Estimates, from a fitted model

Columns: ML-estimated elastic modulus [GPa]; ML-estimated Debye temperature [K]
Co0.6Ca0.4Ga2O4 = 131, 448
Co2Zn = 163, 389
BeP2Sn2 = 103, 352
NbTiAu = 166, 285
AlFe2Ni2 = 161, 407
CaIn3H7O9 = 93, 416
P4/nmm MgBiSeS = 62, 222
Ti3Si0.2Ge0.8C2 = 318, 729
CuF = 37.5, 233
Cd2SiSnP4 = 92, 323
Zr2Al0.1Sn0.9C = 203, 422
Hf2Si2Mo3N3 = 338, 452
tetragonal TaNbAl2O8 (P4_2/mnm, no. 136) = 299, 650
Hf0.57Nb0.43C = 488, 623
Hf0.77Nb0.23B2 = 544, 717
Er2O2.25S0.75 = 182, 388